# Values estimated by a neural network for known or invented materials (not calculations)

## 1L indium monoselenide/indium(001)
ML-r²SCAN+rVV10 results
unrelaxed W$_{sep}$: 0.3 J/m2

## monolayer MoSSe (Se side down) on Td-WTe2
ML-r²SCAN+rVV10 results
unrelaxed W$_{sep}$: 0.3 J/m2

## 1L tin monoxide/Ti$_{3}$C$_{2}$Cl$_{2}$
ML-r²SCAN+rVV10 results
unrelaxed W$_{sep}$: 0.2 J/m2

## 1L α-In$_{2}$Se$_{3}$ (tetrahedral indium down)/Ti$_{2}$CCl$_{2}$
ML-r²SCAN+rVV10 results
unrelaxed W$_{sep}$: 0.2 J/m2

## 1L α-In$_{2}$Se$_{3}$ (tetrahedral indium down)/iron(100)
ML-r²SCAN+rVV10 results
unrelaxed W$_{sep}$: 4.3 J/m2

## monolayer WSSe (Se side down) on Ag(100)
ML-r²SCAN+rVV10 results
unrelaxed W$_{sep}$: 0.7 J/m2

## monolayer MoS2 on NiSi2(111)
ML-r²SCAN+rVV10 results
unrelaxed W$_{sep}$: 0.4 J/m2

## monolayer InSe on Hf(0001)
ML-r²SCAN+rVV10 results
unrelaxed W$_{sep}$: 4.6 J/m2

## monolayer MoSe2 on CoSi2(111)
ML-r²SCAN+rVV10 results
unrelaxed W$_{sep}$: 0.4 J/m2

## 1L MoSi$_{2}$N$_{4}$/niobium carbide (100)
ML-r²SCAN+rVV10 results
unrelaxed W$_{sep}$: 0.5 J/m2

## 1L platinum ditelluride/1T-TaS$_{2}$
ML-r²SCAN+rVV10 results
unrelaxed W$_{sep}$: 0.3 J/m2

## 1L lead iodide/titanium diselenide
ML-r²SCAN+rVV10 results
unrelaxed W$_{sep}$: 0.2 J/m2